Values estimated by a neural network for materials that may not exist

## ZnPd (R-3), (31-42) surface plane
ML-r²SCAN+rVV10 results
specific surface energy: 1.7 J/m²

## Al2TaSi (Cmmm), (110) surface plane
ML-PBEsol results
specific surface energy: 1.4 J/m²